Ba$_{0.7}$In$_{0.3}$O$_{1.15}$/GaN gate stack by ML-r²SCAN with hybrid band edges (remark: a learned potential made the glass; this method failed a lab check) → conduction band offset (Ba$_{0.7}$In$_{0.3}$O$_{1.15}$ relative to GaN) 0.37 eV
Ga$_{0.6}$Nb$_{0.4}$O$_{1.9}$/Ge gate stack by ML-r²SCAN with hybrid band edges (remark: a learned potential made the glass; this method failed a lab check) → conduction band offset (Ga$_{0.6}$Nb$_{0.4}$O$_{1.9}$ relative to Ge) 1.39 eV
Zr$_{0.9}$Ti$_{0.1}$O$_2$/Si gate stack by ML-r²SCAN with hybrid band edges (remark: a learned potential made the glass; this method failed a lab check) → conduction band offset (Zr$_{0.9}$Ti$_{0.1}$O$_2$ relative to Si) 0.91 eV
Sm$_{0.7}$Hf$_{0.3}$O$_{1.41}$N$_{0.16}$/4H-SiC gate stack by ML-r²SCAN with hybrid band edges (remark: a learned potential made the glass; this method failed a lab check; 4f levels left out) → conduction band offset (Sm$_{0.7}$Hf$_{0.3}$O$_{1.41}$N$_{0.16}$ relative to 4H-SiC) 0.12 eV